Estimates for ideal, clean interfaces

cubic SrF2(110) grown on cubic YN(100) / surrogate r2SCAN+rVV10 / work of separation per unit area 0.56 J m-2
hexagonal Nb2AlC(0001) grown on hexagonal BeO(0001)B / surrogate r2SCAN+rVV10 (remark: this method failed a lab check: work of separation) / work of separation per unit area 2.26 J m-2
I4/mmm MoSi2(001) on C2/m Ni3Sn4(100) / surrogate r2SCAN+rVV10 / work of separation per unit area 2.87 J m-2
Cu(111)/diamond-type C(001) stack / surrogate r2SCAN+rVV10 (remark: this method failed its lab check) / interface separation energy 2.69 J m-2
hexagonal PdTe(10-10) grown on rhombohedral RbHoS2(10-14) / surrogate r2SCAN+rVV10 (remark: this method failed a lab check: work of separation) / work of separation per unit area 0.37 J m-2
Fm-3m LiF(100) on Fd-3m ZnAl2O4(100) / surrogate r2SCAN+rVV10 / work of separation per unit area 0.75 J m-2
Fm-3m VN(100) on P-43m Cu3VSe4(100) / surrogate r2SCAN+rVV10 (remark: this method failed a lab check: work of separation) / work of separation per unit area 0.99 J m-2
Pm-3m NbIr3(100) on Pm-3m MgAu(110) / surrogate r2SCAN+rVV10 / work of separation per unit area 3.4 J m-2